These calculated values have been blurred a little, so none is exact.

With the approximate r²SCAN functional, the upper bound to the energy barrier for migration in three dimensions for W diffusing interstitially in α-quartz GeO2 (2+ charge state) (remark: r2SCAN's barrier changed by +0.51 eV from the smaller supercell to the larger, so it may not be converged in the cell's size; In r2SCAN a form with the displaced host atom further from the guest, or the host further rearranged, lies up to 0.1 eV below the lowest compact form) works out to 2.42 eV.
At the approximate r²SCAN level, the (1 0 0) in-plane migration barrier (upper bound) for diffusion of Zr-site Ti via Zr vacancies in monoclinic ZrO2 (4- charge state) is 2.54 eV.
Using approximate r²SCAN, we find that the upper bound to the energy barrier for migration in three dimensions for S migration by the interstitial mechanism in ZrO2 (P21/c, monoclinic, charge +2) is about 3.2 eV.
The value we adopt for the approximate r²SCAN (0 1 0) in-plane migration barrier (upper bound) of C diffusing interstitially in ordered ferroelectric HfZrO4 (4+ charge state) is 1.83 eV.
Approximate r²SCAN upper bound to the energy barrier for migration in three dimensions for Cu diffusing interstitially in monoclinic ZrO2 (1+ charge state): about 2.48 eV.
The upper bound to the energy barrier for migration in three dimensions for Ar diffusing interstitially in wurtzite GaN (neutral charge state), according to approximate r²SCAN, is 2.12 eV.
Within the approximate r²SCAN approximation, the (0 1 0) in-plane migration barrier (upper bound) for In diffusing interstitially in polar orthorhombic HfO2 (1+ charge state) takes the value 1.68 eV.
The approximate r²SCAN value of the (1 0 0) in-plane migration barrier (upper bound) for diffusion of O-site S via O vacancies in monoclinic ZrO2 (neutral charge state) (remark: In HSE06, in the smaller cell, the end of a hop relaxed to below the form that HSE06's barrier counts from, so that barrier may be too low by about 0.1 eV) is about 2.8 eV.
For reference, the approximate r²SCAN upper bound to the energy barrier for migration in three dimensions for diffusion of O-site S via O vacancies in rutile SnO2 (2+ charge state) is 2.12 eV.
The approximate r²SCAN prediction for the (0 1 0) in-plane migration barrier (upper bound) of Pd diffusing interstitially in ordered ferroelectric HfZrO4 (2+ charge state) is about 2.0 eV.
